{"compound": "sulvanite-type copper vanadium selenide", "system": "hydrogen interstitial", "method": "ML-r²SCAN with HSE06 band edges", "remark": "further charges may be stable", "transition level ε(+/0) measured from the VBM [eV]": 0.59}
{"compound": "lanthanum yttrium oxynitride glass (Y/(La+Y) = 0.15, N/(N+O) = 0.65)", "method": "ML-r²SCAN with HSE06's shift", "remark": "a learned potential made the glass; this method failed a lab check", "estimated band gap energy by the Tauc method [eV]": 2.52}
{"compound": "BeCe2O4", "space_group": "Pnma", "method": "ML-DFT (r2SCAN)", "lattice contribution to the thermal conductivity at room temperature (directional average, single isotope per element, r2SCAN + BTE) [W/m-K]": 2.67}
{"compound": "single-layer WS2 on a NiSi2 (111) electrode", "method": "ML-r²SCAN+rVV10", "Wad (unrelaxed) [J/m2]": 0.35}
{"compound": "GeTe", "space_group": "R3m", "system": "Fe on Ge's site", "method": "ML-hybrid DFT (HSE06)", "remark": "further charges may be stable", "transition level ε(0/-) measured from the VBM [eV]": 0.47}
{"compound": "K2LaPuO4", "space_group": "P2/m", "method": "ML-r²SCAN+rVV10", "electron effective mass m* [m_e]": 4.9}
{"compound": "I-42d AgInS2(101) on I4/mcm TlInSe2(100)", "method": "ML-r²SCAN+rVV10 with HSE06 band edges", "valence band offset (AgInS2 relative to TlInSe2) [eV]": -0.23}
{"compound": "KPrS2", "space_group": "R-3m", "method": "ML-hybrid DFT (HSE06)", "remark": "4f levels left out", "estimated VBM–CBM gap [eV]": 3.12}
{"compound": "Co6Zn5Al", "space_group": "Immm", "method": "ML-DFT (r2SCAN)", "plasma frequency [eV]": 4.02}
{"compound": "CsTa6Cu2Ir3Se21", "space_group": "P4/mmm", "method": "ML-r²SCAN+rVV10", "estimated VBM–CBM gap [eV]": 0.00}
{"compound": "Sr4RhNbO8", "space_group": "Cmmm", "system": "nitrogen dopant on an oxygen site", "method": "ML-r²SCAN with HSE06 band edges", "remark": "further charges may be stable", "transition level ε(0/-) measured from the VBM [eV]": 1.03}
{"compound": "Ti–Sb glass (25 at.% Ti and 75 at.% Sb)", "method": "ML-r²SCAN with HSE06's shift", "remark": "a learned potential made the glass; this method failed a lab check", "estimated band gap energy by the Tauc method [eV]": 1.17}